Approximate values from a learned model for known or invented materials (not first-principles results):

[ML-r2SCAN] HfSbPt2 in Cmcm: elastic constant (C66) = 42.4 GPa